{"compound": "Ta2PtRuSn2", "space_group": "I-42d", "method": "ML-DFT-r2SCAN", "maximum longitudinal phonon frequency at the Gamma point [1/cm]": 262}
{"compound": "NiSc2GeO6", "space_group": "R3", "method": "ML-r2SCAN+U and HSE06", "ionic part of the relative permittivity": 9.9}
{"compound": "hexagonal ThCu5", "space_group": "P6/mmm, hexagonal", "method": "ML-DFT-r2SCAN", "CIE 1976 lightness": 81.0}
{"compound": "NaHf14Sc7C27", "space_group": "C2/m", "method": "ML-DFT-r2SCAN", "remark": "probably metallic, and in good metals electrons carry most of the heat", "lower limit of lattice thermal conductivity [W/mK]": 1.36}